According to ML-DFT-r2SCAN, V2AgTe4 (space group Fd-3m) has an E_form of -0.4 eV atom⁻¹.